# Properties predicted by machine learning

Formula & Symmetry & Theory & Root-mean-square Fermi velocity [×10⁵ m/s] \\
\hline
Y3Ga3NiRh4 & Cmcm & ML-r2SCAN meta-GGA & 3.67 \\
CaY3Pt2 & Pmc21 & ML-r2SCAN meta-GGA & 2.18 \\
Ra$_{3}$SrRh$_{2}$ & C2/m, No. 12 & ML-r2SCAN+rVV10 & 3.26 \\
CuIn$_{4}$Bi & C2/m, No. 12 & ML-r2SCAN meta-GGA & 8.8 \\
Y$_{3}$Rh$_{2}$(CN)$_{2}$N & I4/mmm, No. 139 & ML-r2SCAN meta-GGA & 5.36 \\
Hf$_{2}$Ti$_{3}$Al$_{3}$Pd$_{2}$Pt$_{2}$ & P$\bar{6}$, No. 174 & ML-r2SCAN meta-GGA & 2.40 \\
Ba$_{3}$Pb$_{2}$O$_{3}$ & P4/nmm, No. 129 & ML-r2SCAN+rVV10 & 7.25 \\
Ag$_{2}$Ge$_{2}$Bi$_{8}$IrPd$_{13}$ & Cmc2$_{1}$, No. 36 & ML-r2SCAN meta-GGA & 4.34 \\